Machine-learning estimates, not calculations

RhTe (10-10) [P6_3/mmc] on Ba3V2O8 (0001) [R-3m] | estimated r2SCAN+rVV10 (remark: this method failed a lab check: work of separation) | ideal work of separation (W_sep): 0.29 J m⁻²
NaHF2 (01-12) [R-3m] on NaF (100) [Fm-3m] | estimated r2SCAN+rVV10 | ideal work of separation (W_sep): 0.41 J m⁻²
NbO (100) [Pm-3m] on CsF (100) [Fm-3m] | estimated r2SCAN+rVV10 (remark: this method failed a lab check: work of separation) | ideal work of separation (W_sep): 1.49 J m⁻²
Sn (101) [I4_1/amd] on MgF2 (110) [P4_2/mnm] | estimated r2SCAN+rVV10 (remark: this method failed a lab check: work of separation) | ideal work of separation (W_sep): 0.37 J m⁻²
P-6m2 TaN(11-20) on Pm-3m TmIn3(111) | estimated r2SCAN+rVV10 | ideal work of separation (W_sep): 2.77 J m⁻²
YbHg (111) [Pm-3m] on TaS2 (0001) [P6_3/mmc] | estimated r2SCAN+rVV10 | ideal work of separation (W_sep): 2.06 J m⁻²
ZnSiAs2 (100) [I-42d] on BaTiO3 (100) [P4mm] | estimated r2SCAN+rVV10 | ideal work of separation (W_sep): 0.4 J m⁻²
FeAl3Si2 (001) [Pbcn] on YSi2 (001) [I4_1/amd] | estimated r2SCAN+rVV10 | ideal work of separation (W_sep): 2.38 J m⁻²